Values estimated by a neural network for materials that may not exist.

NiAuIn in I4mm by ML-DFT (r2SCAN) => imaginary part of the interband dielectric function at 0.75 eV 25.4
BaAuAl4 in Cmcm by ML-DFT (r2SCAN) => imaginary part of the interband dielectric function at 0.75 eV 52
CaPt2In2 in P21/m by ML-r2SCAN+rVV10 => imaginary part of the interband dielectric function at 0.75 eV 48.9
MnNi12Si3 in P4/mmm by ML-DFT (r2SCAN) => imaginary part of the interband dielectric function at 0.75 eV 59
Sr9TiZn6Ga11Sn2 in Cmcm by ML-DFT (r2SCAN) => imaginary part of the interband dielectric function at 0.75 eV 31.3
MgTi4AlAs2 in P-6m2 by ML-DFT (r2SCAN) => imaginary part of the interband dielectric function at 0.75 eV 37.5
Mg2Ti12AlSi12 in Pmm2 by ML-DFT (r2SCAN) => imaginary part of the interband dielectric function at 0.75 eV 41.3
K2AgRu2Au2 in P4/mbm by ML-DFT (r2SCAN) => imaginary part of the interband dielectric function at 0.75 eV 13.1